Estimates, from a fitted model

Columns: ML-estimated room-temperature thermal conductivity [W/(m K)]; ML-estimated shear modulus G [GPa]; ML-estimated Debye temperature θ_D [K]; ML-estimated formation enthalpy [eV per atom]; ML-estimated highest optical phonon frequency [cm⁻¹]
Al0.9Ga0.1N = 27.7 125 890 -1.6 793
Dy2Zr2O7 = 1.94 92 520 -3.8 780
ZrTl7Ga3Se4S6 = 0.402 14.2 160 -0.73 367
Cs4GeTe4 = 0.51 6.1 110 -1.0 222
FeH3 = 17.3 90 730 0.08 1753
ZnGeO3 = 7.2 64 490 -1.9 715
Gd0.01Yb0.99VO4 = 4.29 56 420 -3.1 908
Nd3Er5O12 = 3.15 67 390 -3.8 612